Estimated by a model fitted to DFT

| Crystal | Space group | Case | Theory | Remark | Result |
|---|---|---|---|---|---|
| rutile GeO2 | P42/mnm | Si on Ge's site next to interstitial vanadium (V, which isn't a vacancy) | estimated hybrid DFT (HSE06) | shallow levels aren't counted | transition level below conduction band (+3/+2) 1.77 eV |
| α-Al2O3 | R-3c | boron–calcium complex (B_{Al}–Ca_{Al}) | ML-hybrid DFT (HSE06) | shallow levels aren't counted | transition level below conduction band (+3/+2) 8.09 eV |
| wurtzite GaN | P63mc | I on N's site next to interstitial H | ML-estimated hybrid DFT (HSE06) | shallow levels aren't counted | transition level below conduction band (+3/+1) 1.6 eV |
| zinc-blende SiGe | - | nitrogen–tin complex (N_{Ge}–Sn_{Ge}), modeled as an ordered alloy | ML-hybrid DFT (HSE06) | shallow levels aren't counted | transition level below conduction band (+1/0) 0.73 eV |